Surrogate-model predictions

Formula & Case & Functional & Result \\
\hline
zinc-blende GaSb & single Al atom replacing Ga and the Mo_Ga substitutional defect side by side & ML-HSE06 & binding energy (positive if they attract) (Al_Ga(0) + Mo_Ga(+1) → Al_Ga–Mo_Ga(+1)) 0.01 eV \\
monoclinic ZrO2 & Ba replacing a Zr atom paired with a Cr_i interstitial & ML-estimated HSE06 & defect-pair binding energy for Ba_Zr(-2) + Cr_i(+3) → Ba_Zr–Cr_i(+1) 1.77 eV \\